Output of a DFT surrogate (not first-principles results)

amorphous Ge28Te72; ML-r2SCAN+D3 (remark: a learned potential made the glass); estimated bandgap energy with band tails omitted: 0.91 eV
a-Ge–Si–As–Te (34 at.% Ge, 10 at.% Si, 11 at.% As and 45 at.% Te); ML-HSE06 (remark: a learned potential made the glass); estimated bandgap energy with band tails omitted: 1.35 eV
a-La0.48Si0.26Ti0.26Ox; ML-HSE06 (remark: a learned potential made the glass); estimated bandgap with tail states: 4.87 eV
amorphous As72Mg28 oxynitride with 21% N; ML-r2SCAN (remark: a learned potential made the glass); estimated bandgap with tail states: 2.74 eV